ML estimates.

- Sr3Zn2SnSi (Imm2): ML-r²SCAN plasma frequency 2.23 eV
- Ca3Ni2As3 (Cmcm): ML-r²SCAN plasma frequency 2.38 eV
- erbium niobium silicide (ErNbSi) (I4/mmm, No. 139): ML-r²SCAN plasma frequency 3.58 eV
- Sr-Zn-Ga compound Sr2ZnGa2 (C2/m, No. 12): ML-r²SCAN plasma frequency 2.93 eV
- titanium molybdenum nitride (TiMo2N2) (R-3m, No. 166): ML-r²SCAN plasma frequency 5.23 eV
- Ti3In3Ni2Ir13Rh3 (I-4m2, No. 119): ML-r²SCAN plasma frequency 3.14 eV
- cerium iridium silicide (CeIrSi2) (P1, No. 1): ML-r²SCAN plasma frequency 1.14 eV
- YbIr4Ge2P10 (C2/m, No. 12): ML-r²SCAN plasma frequency 1.65 eV
- Ca-Ti-Ni-Ir compound Ca3Ti31Ni6Ir3 (Immm, No. 71): ML-r²SCAN plasma frequency 1.64 eV
- BaY3Ir14 (Pmm2): ML-r²SCAN plasma frequency 3.05 eV
- Nb-Ta-Au compound NbTaAu3 (Cm, No. 8): ML-r²SCAN plasma frequency 3.77 eV
- barium yttrium copper arsenide (BaYCu2As2) (P-3m1, No. 164): ML-r²SCAN plasma frequency 2.85 eV